Estimates for ideal, clean interfaces

Pnma NdScO3(100) on Pnma CaTiO3(001); ML-estimated r2SCAN+rVV10; work of separation: 2.8 J/m²
Ta2C(0001) deposited on IrO2(100); ML-estimated r2SCAN+rVV10; work of separation: 5.64 J/m²
Ca3SnO(110) deposited on SnO2(110); ML-estimated r2SCAN+rVV10; work of separation: 2.05 J/m²
Nb3B4(001) deposited on LuVO4(110); ML-estimated r2SCAN+rVV10 (remark: this method failed a lab check: work of separation); work of separation: 2.09 J/m²
Pt2B(0001) deposited on Hf2Ge(101); ML-estimated r2SCAN+rVV10; work of separation: 3.97 J/m²
V2C(110) deposited on Ta(110); ML-estimated r2SCAN+rVV10; work of separation: 4.48 J/m²
F-43m BN(110) on Im-3 IrAs3(110); ML-estimated r2SCAN+rVV10; work of separation: 0.85 J/m²
VP(10-10) deposited on Nd2O2Te(103); ML-estimated r2SCAN+rVV10 (remark: this method failed a lab check: work of separation); work of separation: 0.74 J/m²
Ir(111) deposited on IrF3(10-14); ML-estimated r2SCAN+rVV10 (remark: this method failed a lab check: work of separation); work of separation: 2.72 J/m²
NdZn(110) deposited on Cs2PbCl6(110); ML-estimated r2SCAN+rVV10 (remark: this method failed a lab check: work of separation); work of separation: 1.89 J/m²
NiB(010) deposited on BaSnO3(100); ML-estimated r2SCAN+rVV10 (remark: this method failed a lab check: work of separation); work of separation: 1.95 J/m²
tetragonal MoO2(100) deposited on PdCoO2(01-15); ML-estimated r2SCAN+rVV10; work of separation: 1.51 J/m²